Machine-learning estimates, not calculations

Within ML-estimated DFT-HSE06, a complex of In-site Li and O-site N in cubic diindium trioxide (remark: shallow levels aren't counted) is found to have a transition level above valence band (+4/+3) of 0.74 eV.
Within ML-DFT-HSE06, a complex of C in an interstitial position and Cu in an interstitial position in elemental silicon (remark: shallow levels aren't counted) is found to have a transition level above valence band (0/-1) of 0.8 eV.
A complex of Si-site Ba and Si-site Be in β-trisilicon tetranitride was studied in estimated DFT-HSE06 (remark: shallow levels aren't counted), where its transition level above valence band (0/-1) equals 1.41 eV.
As on O's site next to a vacancy of Cu in Cu2O (Pn-3m) was studied in ML-estimated DFT-HSE06 (remark: shallow levels aren't counted), where its transition level above valence band (0/-1) equals 1.26 eV.
Within ML-DFT-HSE06, a complex of a substitutional Ga atom and a C interstitial in cubic diamond (carbon) (remark: shallow levels aren't counted) is found to have a transition level above valence band (+2/+1) of 0.71 eV.
A complex of Ti-site Y and C in an interstitial position in anatase titanium(IV) oxide (I41/amd, No. 141) was studied in ML-estimated DFT-HSE06 (remark: shallow levels aren't counted), where its transition level above valence band (+1/0) equals 3.37 eV.
Within estimated DFT-HSE06, a complex of Hf-site Sc and Cr in an interstitial position in ferroelectric orthorhombic hafnium(IV) oxide (remark: shallow levels aren't counted) is found to have a transition level above valence band (+2/+1) of 2.38 eV.
A complex of Ga-site Be and a N interstitial in gallium mononitride was studied in estimated DFT-HSE06 (remark: shallow levels aren't counted), where its transition level above valence band (+2/+1) equals 0.87 eV.